Compound & Symmetry & Case & Functional & Remark & Transition level above valence band (+1/0) [eV] \\
\hline
Y2Se3 & Fddd & arsenic atom occupying a selenium lattice site & ML-HSE06 & further charges may be stable & 0.4 \\
SnO2 & P21/c & oxygen monovacancy & ML-r2SCAN with HSE06 band edges & further charges may be stable & 2.5 \\
Cd2SiS4 & Pnma & Si on S's site & ML-r2SCAN with HSE06 band edges & further charges may be stable & 1.5 \\
Ga4BaTe7 & Pc & lanthanum atom occupying a barium lattice site & ML-r2SCAN with HSE06 band edges & further charges may be stable & 1.5 \\
Ca2GaTaO6 & I4/m & tungsten atom occupying a tantalum lattice site & ML-HSE06 & further charges may be stable & 4.0 \\
BaSe & P63mc & barium on the selenium site & ML-HSE06 & further charges may be stable & 2.6 \\
SiSeS & Cmmm & fluorine atom occupying a selenium lattice site & ML-DD-RSH-CAM & further charges may be stable & 1.7 \\
Ag2CdSnSeS3 & Cm & fluorine atom occupying a sulfur lattice site & ML-HSE06 & further charges may be stable & 1.1 \\
ordered Rb2.5Li0.5Sb & P63/mmc & rubidium on the antimony site & ML-HSE06 & further charges may be stable & 0.7 \\
HfMo2O8 & C2/c & fluorine atom occupying an oxygen lattice site & ML-HSE06 & further charges may be stable & 3.3 \\
Ca2V2O7 & C2/m & Mo on V's site & ML-HSE06 & further charges may be stable & 3.7 \\
ordered LiTa0.75Nb0.25O3 & R3 & cobalt atom occupying a lithium lattice site & ML-HSE06 & further charges may be stable & 4.4 \\
Ba2MgAs2 & Cmc21 & selenium atom occupying an arsenic lattice site & ML-r2SCAN+rVV10 with HSE06 band edges & further charges may be stable & 1.5 \\
BaSi2TeO8 & C2/m & nitrogen atom occupying a silicon lattice site & ML-r2SCAN with HSE06 band edges & further charges may be stable & 2.0 \\
CeRu3O8 & P1 & Ru vacancy & ML-r2SCAN with HSE06 band edges & further charges may be stable & 0.7 \\
Ca2TiO4 & C2/m & selenium atom occupying an oxygen lattice site & ML-HSE06 & further charges may be stable & 1.5 \\
BaMgO2 & Pnma & oxygen interstitial & ML-r2SCAN with HSE06 band edges & further charges may be stable & 0.5 \\
BiPS4 & Ibca & carbon atom occupying a bismuth lattice site & ML-HSE06 & further charges may be stable & 1.1 \\
NaRuSiO5 & C2/c & silicon interstitial & ML-r2SCAN with HSE06 band edges & further charges may be stable & 2.2 \\
Sc2SbAsSe3S3 & Ama2 & sulfur on the antimony site & ML-r2SCAN+rVV10 with HSE06 band edges & further charges may be stable & 0.5 \\
ordered In0.5Al0.5Sb & P-4m2 & silicon atom occupying an aluminum lattice site & ML-DD-RSH-CAM & further charges may be stable & 1.2 \\
Ta2Pd3Se8 & Pbam & nickel atom occupying a tantalum lattice site & ML-HSE06 & further charges may be stable & 0.3 \\
Ca4SiP4 & P21/c & antimony atom occupying a silicon lattice site & ML-HSE06 & further charges may be stable & 1.2 \\
Mg2Cd2TeSe3 & C2 & Dy on Cd's site & ML-HSE06 & further charges may be stable; 4f levels left out & 2.4 \\